{"formula": "pyrochlore Er2Ru2O7", "xc": "ML-r2SCAN", "remark": "4f levels left out", "estimated gap slope with log volume [eV]": 0.82}
{"formula": "Si9H11ClN2O", "sg": "P-1", "xc": "ML-r²SCAN+rVV10", "estimated gap slope with log volume [eV]": 1.36}
{"formula": "NSBrF4", "sg": "I4cm", "xc": "ML-r²SCAN+rVV10", "estimated gap slope with log volume [eV]": 0.37}
{"formula": "Sr6Si2NF", "sg": "Fm-3m", "xc": "ML-r2SCAN", "estimated gap slope with log volume [eV]": 1.81}
{"formula": "osmium nitride Os3N4", "sg": "P63/m", "xc": "ML-r2SCAN", "estimated gap slope with log volume [eV]": -0.76}
{"formula": "ZnTa2(P2O7)3", "sg": "P21/c", "xc": "ML-r2SCAN", "estimated gap slope with log volume [eV]": -1.33}
{"formula": "Cs5RbTl3BiTe9", "sg": "P1", "xc": "ML-r²SCAN+rVV10", "estimated gap slope with log volume [eV]": 0.57}
{"formula": "Li2GeSiTe4", "sg": "Imm2", "xc": "ML-r²SCAN+rVV10", "estimated gap slope with log volume [eV]": 1.35}
{"formula": "CsMgAs", "sg": "P4/nmm", "xc": "ML-r²SCAN+rVV10", "estimated gap slope with log volume [eV]": -1.68}
{"formula": "C10H10AgBF4N4O", "sg": "P21212", "xc": "ML-r²SCAN+rVV10", "estimated gap slope with log volume [eV]": 1.11}
{"formula": "beryllium cadmium telluride BeCdTe2", "sg": "I-42d", "xc": "ML-r²SCAN+rVV10", "estimated gap slope with log volume [eV]": 0.27}
{"formula": "Ba2CaAl2Sb4", "sg": "P2/m", "xc": "ML-r²SCAN+rVV10", "estimated gap slope with log volume [eV]": 1.76}
{"formula": "Ta2CdAs4PtO16", "sg": "P1", "xc": "ML-r2SCAN", "estimated gap slope with log volume [eV]": -0.28}
{"formula": "C12H26Sb4N2O2Pt", "sg": "P-1", "xc": "ML-r²SCAN+rVV10", "estimated gap slope with log volume [eV]": 1.20}
{"formula": "Gd2Y4Zr4Ge2O21", "sg": "Pc", "xc": "ML-r2SCAN", "estimated gap slope with log volume [eV]": -3.09}
{"formula": "C14H12Cl2O6Zn", "sg": "C2/c", "xc": "ML-r²SCAN+rVV10", "estimated gap slope with log volume [eV]": 1.13}